Machine-learning estimates, not calculations

{"compound": "film of TaSe3 (001) [P21/m] on AuZn (100) [Pm-3m]", "method": "ML-predicted r2SCAN+rVV10", "work of separation [J/m²]": 1.24}
{"compound": "film of ScSb (100) [Fm-3m] on WN (10-10) [P-6m2]", "method": "ML-predicted r2SCAN+rVV10", "work of separation [J/m²]": 1}
{"compound": "film of CoAl (111) [Pm-3m] on BaTiO3 (100) [P4mm]", "method": "ML-predicted r2SCAN+rVV10", "remark": "this method failed a lab check: work of separation", "work of separation [J/m²]": 2.42}
{"compound": "I4/mmm Mn3Ga(001) on Im-3m K(100)", "method": "ML-predicted r2SCAN+rVV10", "work of separation [J/m²]": 0.86}
{"compound": "film of MgPd (110) [Pm-3m] on Fe4N (100) [Pm-3m]", "method": "ML-predicted r2SCAN+rVV10", "work of separation [J/m²]": 2.82}
{"compound": "Fm-3m LaH2(110) on Pm-3m BaNbO3(110)", "method": "ML-predicted r2SCAN+rVV10", "work of separation [J/m²]": 1.39}
{"compound": "film of LaZn (110) [Pm-3m] on Nb3Ge (100) [Pm-3n]", "method": "ML-predicted r2SCAN+rVV10", "work of separation [J/m²]": 2.71}
{"compound": "film of LaInO3 (001) [Pnma] on InS (100) [Pnnm]", "method": "ML-predicted r2SCAN+rVV10", "work of separation [J/m²]": 0.73}
{"compound": "Im-3m Fe(100) on F-43m CuI(100)", "method": "ML-predicted r2SCAN+rVV10", "remark": "this method failed a lab check: work of separation", "work of separation [J/m²]": 1.2}
{"compound": "film of GeTe (111) [Fm-3m] on Cs2PtCl6 (111) [Fm-3m]", "method": "ML-predicted r2SCAN+rVV10", "work of separation [J/m²]": 0.25}
{"compound": "film of Nb6C5 (11-1) [C2/m] on Hf (10-11) [P63/mmc]", "method": "ML-predicted r2SCAN+rVV10", "work of separation [J/m²]": 4.86}
{"compound": "film of SrMg (100) [Pm-3m] on InAs (100) [F-43m]", "method": "ML-predicted r2SCAN+rVV10", "remark": "this method failed a lab check: work of separation", "work of separation [J/m²]": 2.48}